Calculated results with some random noise added

Task: estimate the approximate HSE06 result for the Mg-Y pair ($\mathrm{Mg_{Hf}}$–$\mathrm{Y_{Hf}}$) in polar orthorhombic HfO$_2$ (Pca2$_1$) (remark: the host may rearrange around Mg_Hf(+1)).
Answer: binding energy (positive if they attract) (Mg_Hf(+1) + Y_Hf(-1) → Mg_Hf–Y_Hf(0)) 1.25 eV

Task: estimate the approximate HSE06 result for the Cl-O pair ($\mathrm{Cl_{C}}$–$\mathrm{O_{i}}$) in 4H-SiC (P6$_3$mc).
Answer: binding energy (positive if they attract) (Fermi level at the conduction band's bottom) 1.42 eV